ML estimates.

With an ML model of a dielectric-dependent hybrid + spin-orbit coupling, we obtain for La0.5Y0.5GaO3/LaGa0.5Sc0.5O3 on K0.5Ag0.5TaO3(001) (remark: this method failed a lab check) a band offset VBM(La0.5Y0.5GaO3) − VBM(LaGa0.5Sc0.5O3) of -0.09 eV. With an ML model of a dielectric-dependent hybrid + spin-orbit coupling, we obtain for β-Al0.75In0.25GaO3/β-Al0.5In0.5GaO3 on β-Al0.75Ga1.25O3(−201) (remark: this method failed a lab check) a band offset VBM(β-Al0.75In0.25GaO3) − VBM(β-Al0.5In0.5GaO3) of -0.38 eV. With an ML model of a dielectric-dependent hybrid + spin-orbit coupling, we obtain for Y0.5Bi0.5ScO3/KNbO3 on KTaO3(001) (remark: this method failed a lab check) a band offset VBM(Y0.5Bi0.5ScO3) − VBM(KNbO3) of 0.77 eV. Calculations on β-Al0.25In0.25Ga1.5O3/β-Al0.5In0.5GaO3 on β-Al0.75In0.5Ga0.75O3(−201) with an ML model of a dielectric-dependent hybrid + spin-orbit coupling (remark: this method failed a lab check) yield a band offset VBM(β-Al0.25In0.25Ga1.5O3) − VBM(β-Al0.5In0.5GaO3) of -0.23 eV.